Estimates for ideal, clean interfaces

Task: estimate the ML-estimated r²SCAN+rVV10 result for Ta(110) in contact with LaInO<sub>3</sub>(010) (orthorhombic perovskite structure) (remark: this method failed a lab check: a work of adhesion's change between two substrates).
Answer: interfacial work of separation 3.58 J m⁻²

Q: What does ML-estimated r²SCAN+rVV10 give for orthorhombic IrGe(011) on top of bcc K(110)?
A: The interfacial work of separation is 1.34 J m⁻².

Q: What does ML-estimated r²SCAN+rVV10 give for monoclinic LaTaO<sub>4</sub>(001) on top of chalcopyrite CaGeN<sub>2</sub>(110)?
A: The interfacial work of separation is 1.31 J m⁻².

Task: estimate the ML-estimated r²SCAN+rVV10 result for F-43m GaP(110) on P63mc PbI2(0001) [4H polytype].
Answer: interfacial work of separation 0.19 J m⁻²

Q: What does ML-estimated r²SCAN+rVV10 give for tetragonal InBi(001) on top of β-WP<sub>2</sub>(010)?
A: The interfacial work of separation is 0.79 J m⁻².

Q: What does ML-estimated r²SCAN+rVV10 give for P3121 GeO2(10-11) on Cmce Ta3I7(001)?
A: The interfacial work of separation is 0.22 J m⁻².

Q: What does ML-estimated r²SCAN+rVV10 give for Im-3m Nb(110) on Pm-3m YAg(110)?
A: The interfacial work of separation is 2.73 J m⁻².

Q: What does ML-estimated r²SCAN+rVV10 give for orthorhombic Mo<sub>2</sub>C(101) on top of orthorhombic ZrTe<sub>5</sub>(010)?
A: The interfacial work of separation is 1.79 J m⁻².

Q: What does ML-estimated r²SCAN+rVV10 give for RuAl(110) in contact with LaOBr(001) (matlockite structure) (remark: this method failed a lab check: a work of adhesion's change between two substrates)?
A: The interfacial work of separation is 0.48 J m⁻².

Q: What does ML-estimated r²SCAN+rVV10 give for hexagonal MgB<sub>2</sub>(10-10) on top of body-centered tetragonal In(101)?
A: The interfacial work of separation is 1.79 J m⁻².

Task: estimate the ML-estimated r²SCAN+rVV10 result for rhombohedral RbErS2(0001)/orthorhombic Ag2BaSnSe4(010).
Answer: interfacial work of separation 0.33 J m⁻²

Q: What does ML-estimated r²SCAN+rVV10 give for fcc Cu(100) on top of monoclinic BeP<sub>2</sub>(11-1) (remark: this method failed a lab check: work of separation)?
A: The interfacial work of separation is 1.91 J m⁻².